Estimates, from a fitted model

# ML-estimated thermal conductivity [W m⁻¹ K⁻¹]; ML-estimated bulk modulus K [GPa]; ML-estimated Debye characteristic temperature [kelvins]; ML-estimated mean atomic volume [Å³]; ML-estimated linear thermal expansion coefficient [10⁻⁶/K]
AgSmSe2 (space group Fm-3m, no. 225): 0.87, 56, 210, 25, 14
BaAl4Te7: 0.72, 24.9, 180, 33, 13
Sr2LaPO6: 1.77, 109, 420, 14.3, 11
YbMg2Ga2: 31.6, 51, 270, 22, 19
YSiAgO: 12.1, 115, 380, 16.3, 12
P3Cr4: 5.8, 128, 530, 12.8, 13
AgCCrSe: 3.09, 72, 230, 15.9, 12
KZnI3: 0.476, 12.5, 120, 39, 32
CaAg2GeSe4: 0.485, 41.1, 170, 25, 14
CsVMoO6: 1.45, 37.8, 270, 16.8, 18
GaPSe4 (space group I41/amd): 1.99, 24.9, 200, 26, 13
Al3S4Cl: 3.17, 37.3, 350, 21, 13
Sm2Hf2S7: 1.01, 86, 290, 22, 11
Tb5Sb4: 3.53, 71, 220, 27, 12
InSiPt3 (space group R-3): 14.0, 181, 230, 16.0, 11
ZnO0.96S0.04: 19.2, 137, 420, 12.3, 4.7
RbYbSb: 1.25, 23.1, 140, 38, 24
Y0.05In0.95N: 29.7, 128, 380, 15.4, 4.9
Zr0.9Ti0.1CoBi: 7.5, 125, 320, 19.5, 9
KAgTe (space group Cmc21, no. 36): 0.89, 25.3, 170, 31, 27
CsCl0.96Br0.04: 0.81, 18.0, 170, 36, 48
CsSe: 0.69, 13.7, 120, 44, 30
LiCdSi: 22.5, 55, 330, 18.2, 19
Ga0.36Cu1.44S: 1.51, 84, 290, 16.3, 14
InAl2Te3: 1.35, 25.0, 180, 30, 17
Mn6As7Ru16: 7.9, 202, 330, 13.9, 11
NaRbO: 1.65, 35.5, 260, 18.8, 29
FeRhSb: 18.5, 135, 280, 17.1, 11
K3AgTe2 (space group P21/c, no. 14): 0.96, 16.2, 140, 39, 29
KAlSe2: 1.59, 21.9, 190, 28, 25
Gd3Ga5S12: 1.46, 62, 290, 22, 10